ML-r2SCAN predicts that the aluminum tin bromide AlSnBr5 (No. 71) has a mean atomic volume of 36 A^3/atom.

ML-r²SCAN+rVV10 gives the cesium strontium iodide Cs2Sr3I8 (No. 12) a mean atomic volume of 52 A^3/atom.